Estimates, from a fitted model

Each compound, then its ML-estimated bandgap [eV]
Li0.26Cu1.74ZnSnS4, 1.49
La0.94In0.06N, 1.53
Tb2ZnGe4O12, 4.78
Gd1.8Y0.2SeO2, 3.53
Tl2S3 (C2/c), 1.65
Ag2FeGeS4, 1.91
SrTi3Bi2O10, 3.32
hexagonal LiBaCO3F (P-6m2, #187), 6.62
Rb2SrBe2F8, 10.28
KTm0.5Lu0.5S2, 3.92
Cu2ZnSn0.7Si0.3S4, 1.77
Ce3FeSnS7, 1.44
Hg0.9566Cd0.0503Te0.945Sb0.049, 0.40
Tl2ZnS2, 1.83
potassium hexachlorohafnate (K2HfCl6), 5.06
CsTmSnO4, 4.17
In3GdMnO7, 2.57
CsBW2O6, 1.74
Gd1.94Pr0.06TiZnO6, 3.72
Ba0.93Zn0.07Co2O4, 1.22
HfO7SSi3, 5.33
Cl3Cs0.92K0.08Sn, 2.76
Y0.04La1.96BrCN3, 3.18
Ba0.33Ca0.67Te, 3.30
ZrSe0.06O1.94 (P42/nmc), 4.83
Sm3ScS6, 1.71
MnZn0.92Hg0.08Te2, 1.95
K2HgSiTe4, 1.40
Zn0.9Fe0.1O, 3.26
Cs7Pd3Cl13, 2.18
Rb2Nb0.9Ru0.1F6, 2.34
CsRbAs2Se8, 1.89